Please note that all values here are machine-learned estimates of the indicated method's results, not actual calculations or measurements. Some random noise has been added.

The ML-predicted r2SCAN number for the interface segregation energy (referenced to the dopant inside the semiconductor, negative if the best interface site attracts it) of a substitutional In atom at an interface site in the Pb (fcc)/Si(110) stack (remark: an idealized interface) is about -1.7 eV.
Density functional theory with ML-predicted HSE06 puts the neutral-pair binding energy (positive when the pair is more stable than its separate neutral parts) for the Au_Hf substitutional defect directly beside one Zr atom in place of a host Hf atom in polar orthorhombic HfO2 at about 0.7 eV.
In this work, the relaxed work of separation (impurity left on the energetically preferred surface) for the interface between Pt(111) and ZrO2(001) (baddeleyite structure) containing Zr at a dose of 6.5e14 cm^-2 (remark: not checked against measurements) at the ML-predicted r2SCAN level is 1.94 J/m2.
Checked the ML-predicted HSE06 binding energy (separated minus paired, all defects neutral) for the first-neighbour pair formed by an extra Li atom between lattice sites and Sb on the Si sublattice in SiGe, ordered as zinc blende (the real alloy is random) and got about 0.11 eV.
Note that the ML-predicted HSE06 pairwise binding energy for the S_i defect immediately neighbouring one Zn atom in place of a host Si atom in SiGe (remark: all defects neutral) is 1.0 eV.
For reference, the ML-predicted r2SCAN segregation energy (minimum dopant energy over interface sites minus its energy within the semiconductor) for Al at a site normally held by Si at the boundary between Si(001) and a film of ScNiSi (relaxed from COD 1523283) (remark: an idealized interface) is about -1.4 eV.
Using ML-predicted HSE06, we find that the overall cluster binding energy (all species neutral, positive when more stable than the fully separated parts) for the vacancy-centred Se3V cluster in germanium is 6.32 eV.
For the best-site segregation energy (interface minus semiconductor interior) of a single Na interstitial at the plane of contact between VRh3 and Ge(001) (remark: an idealized interface), ML-predicted r2SCAN yields -1.5 eV.
For one Al atom in place of a host Zn atom and As substituting for Zn side by side in zinc-blende ZnSe, ML-predicted HSE06 gives the binding energy (cost of moving the two defects far apart, all species neutral) as 1.04 eV.
The ML-predicted HSE06 pair binding energy (neutral charge states, negative if unbound) for LaAlO3 containing the Bi-on-La substitution and one O atom in an interstitial position as nearest neighbours is 3.2 eV.
ML-predicted r2SCAN puts the interface segregation energy (referenced to the dopant inside the semiconductor, negative if the best interface site attracts it) for Sc at an interstitial site at the interface between NbB and Si(001) (remark: an idealized interface) at -3.2 eV.
